# Machine-learning estimates for possibly hypothetical materials

According to an ML model of a dielectric-dependent hybrid+SOC, the β-Al1.5In0.25Ga0.25O3/β-(AlxGa1−x)2O3 (x = 0.375) heterojunction on a (−201) β-AlIn0.25Ga0.75O3 substrate (remark: this method failed a lab check) has a conduction band offset ΔE_c (positive if lower in β-Al1.5In0.25Ga0.25O3) of -0.43 eV.
At the ML-r2SCAN with HSE06 band edges level, Mg_{Si} in Cu2SiS3 (Cc) (remark: further charges may be stable) shows a trap level E_t − E_v (0/−) of 0.14 eV.
At the ML-r²SCAN level, a Sr3Ti2Ag3Se3F11(10-11) slab (R-3m) (from the bulk band edges) shows a VBM depth below vacuum of 5.31 eV.
According to ML-PBEsol, Sc4NiCuSi6 (C2/m) has an estimated electronic band gap of 0.00 eV.
At the ML-r²SCAN level, Sr2Ag2Sn (C2/c) shows an electron-phonon resistivity at 300 K of 59 micro-ohm cm.
At the ML-r²SCAN level, Zr9Sc3Ti2P2Pd2 (Cm) shows a Drude plasma frequency of 1.76 eV.
According to ML-DD-RSH-CAM, Ge_{S} in SrLi14Be7Ge7S29 (P4mm) (remark: further charges may be stable) has a trap level E_t − E_v (+/0) of 2.32 eV.
At the ML-r²SCAN level, Au7CdAl2 (P21) shows a Drude plasma frequency of 5.16 eV.
At the ML-r²SCAN level, SrTm2S4 (Pnma) shows an effective hole mass of 0.88 m_e.
At the ML-r2SCAN on a learned potential's paths level, interstitial oxygen (O_{i}) diffusion in Ti6O (P-31c) (path: the easiest) shows a diffusion barrier of 2.16 eV.
At the ML-r²SCAN level, La11Al8In6 (P1) shows a shear modulus of 28.5 GPa.
According to ML-r²SCAN, InGaAl2O6 (P63cm) has an electronic dielectric constant of 3.56.
At the ML-r2SCAN+rVV10 level, amorphous Ge51Nb23La17Hf9 oxide (remark: a learned potential made the glass) shows a mass per unit volume of 5.04 g/cc.
According to ML-HSE06+SOC, Si0.03125Ge0.96875/Ge on GaP(001) (remark: this method failed a lab check) has a valence band offset ΔE_v (positive if lower in Ge) of -0.04 eV.
At the ML-r²SCAN level, crystalline Al3Mo on amorphous ZrO2 (remark: a learned potential made the glass) shows a work per unit area to separate the interface without relaxation of 2.09 J/m2.
According to ML-r2SCAN+U and HSE06, La3Mo2O10 (P1) has an electronic dielectric constant of 4.56.